Values estimated by a neural network for real and hypothetical materials (not simulated directly):

We ran ML-r2SCAN+rVV10 on a-La$_{13}$Nb$_{12.7}$Ti$_{7.7}$O$_{66.6}$ (remark: a learned potential made the glass) and found that its density is 5.22 g/cm³.
When a-Ge$_{22.7}$Hf$_{10.7}$O$_{66.7}$ is calculated with ML-r2SCAN+rVV10 (remark: a learned potential made the glass), the density is 5.50 g/cm³.
We ran ML-r2SCAN+rVV10 on a-In$_{15.9}$Sn$_{15.2}$Ga$_{5.9}$O$_{63}$ (remark: a learned potential made the glass) and found that its density is 6.56 g/cm³.
When a-Sn$_{23.5}$Si$_{8.5}$Zn$_{2}$O$_{66}$ is calculated with ML-r2SCAN+rVV10 (remark: a learned potential made the glass), the density is 5.41 g/cm³.